- Al28Cu7In7TeTi14 (P-42m): ML-r²SCAN (remark: probably metallic, and in good metals electrons carry most of the heat) κL,min 1.21 W/(m·K)
- La4Ir2Zn (Cm): ML-r²SCAN (remark: probably metallic, and in good metals electrons carry most of the heat) κL,min 0.318 W/(m·K)
- Cu5GaLaP2 (P4/mmm): ML-r²SCAN (remark: probably metallic, and in good metals electrons carry most of the heat) κL,min 0.96 W/(m·K)
- VMoRhIr (Pmmm): ML-r²SCAN (remark: probably metallic, and in good metals electrons carry most of the heat) κL,min 1.21 W/(m·K)
- I3NbO (P212121): ML-r²SCAN κL,min 0.297 W/(m·K)
- AlNi2PbPd2Zr2 (P-4m2): ML-r²SCAN (remark: probably metallic, and in good metals electrons carry most of the heat) κL,min 0.703 W/(m·K)
- B5K2O12SrV (P21): ML-r²SCAN κL,min 1.11 W/(m·K)
- Fe20Mo15RhSi16 (C2/m): ML-r²SCAN (remark: probably metallic, and in good metals electrons carry most of the heat) κL,min 1.51 W/(m·K)
- As2HfNdV2 (P4/nmm): ML-r²SCAN (remark: probably metallic, and in good metals electrons carry most of the heat) κL,min 0.809 W/(m·K)
- BaCoO8W2 (C2/m): ML-r2SCAN+U κL,min 0.735 W/(m·K)
- AgGa2Tm2 (P4/mbm): ML-r²SCAN (remark: probably metallic, and in good metals electrons carry most of the heat) κL,min 0.622 W/(m·K)
- Al8Cu14NiZn44 (P1): ML-r²SCAN (remark: probably metallic, and in good metals electrons carry most of the heat) κL,min 0.96 W/(m·K)